- Sr14InGa2IrAu5 [Immm, #71]: ML-r2SCAN mean imaginary part of the interband dielectric function from 800 to 2500 nm 29.1
- Ta2Zr3B6 [Cmmm, #65]: ML-r2SCAN mean imaginary part of the interband dielectric function from 800 to 2500 nm 23.7
- Sr8Sn2Ge [C2/m, #12]: ML-r2SCAN mean imaginary part of the interband dielectric function from 800 to 2500 nm 14.9
- La5Mg3 [I4/mcm]: ML-r2SCAN mean imaginary part of the interband dielectric function from 800 to 2500 nm 51.8
- Cu6Y5Si [Pn-3]: ML-r2SCAN mean imaginary part of the interband dielectric function from 800 to 2500 nm 41.2
- CaIn4Ga2 [P42/mnm, #136]: ML-r2SCAN mean imaginary part of the interband dielectric function from 800 to 2500 nm 63.7
- Zr4SiC2 [Cmcm]: ML-r2SCAN mean imaginary part of the interband dielectric function from 800 to 2500 nm 25.8
- TiV8Cd6AgO24 [Im-3, #204]: ML-r2SCAN mean imaginary part of the interband dielectric function from 800 to 2500 nm 4.0